# Machine-learning estimates (not first-principles results)

crystal  method  remark  result
GaAs0.375P0.5Sb0.125/GaAs0.125P0.875 on GaAs(001)  ML-HSE06 with spin–orbit coupling  this method failed a lab check  CBO (GaAs$_{0.125}$P$_{0.875}$ relative to GaAs$_{0.375}$P$_{0.5}$Sb$_{0.125}$) -0.2 eV
GaPSb (Sb content 12.5%)–In$_{0.375}$Al$_{0.5625}$Ga$_{0.0625}$As heterointerface, (110) orientation, at the in-plane lattice constant of GaAs  ML-HSE06 with spin–orbit coupling  this method failed a lab check  CBO (In$_{0.375}$Al$_{0.5625}$Ga$_{0.0625}$As relative to GaP$_{0.875}$Sb$_{0.125}$) 0.0 eV
GaAs0.25Sb0.75/InAs0.3125P0.6875 on InP(001)  ML-HSE06 with spin–orbit coupling  this method failed a lab check  CBO (InAs$_{0.3125}$P$_{0.6875}$ relative to GaAs$_{0.25}$Sb$_{0.75}$) -0.5 eV
InGaAs (In content 37.5%)–In$_{0.375}$Al$_{0.625}$As$_{0.5}$Sb$_{0.5}$ heterointerface, (110) orientation, at the in-plane lattice constant of InAs$_{0.8125}$Sb$_{0.1875}$  ML-HSE06 with spin–orbit coupling  this method failed a lab check  CBO (In$_{0.375}$Al$_{0.625}$As$_{0.5}$Sb$_{0.5}$ relative to In$_{0.375}$Ga$_{0.625}$As) 1.1 eV